{"compound": "NbLaCa2O6", "space_group": "Pc, #7", "system": "substitutional I impurity at the O site (I_O), under the most favorable growth conditions for the defect", "method": "ML-r²SCAN with HSE06 band edges", "remark": "further charges may be stable", "formation energy with the Fermi level at midgap [eV]": 1.68}
{"compound": "(111)-oriented Ni2EuP4 surface", "space_group": "Fddd, #70", "method": "ML-DFT-r2SCAN", "r²SCAN adsorption energy of CO [eV]": -1.26}
{"compound": "C54 RuAl2(001) grown on orthorhombic Si2N2O(100)", "method": "ML-r²SCAN+rVV10 with HSE06 band edges", "valence band offset E_v(film) − E_v(substrate) [eV]": 3.15}
{"compound": "AuZnRbSe2", "space_group": "P-3m1, #164", "method": "ML-r²SCAN+rVV10", "hole effective mass m_h* [mₑ]": 0.65}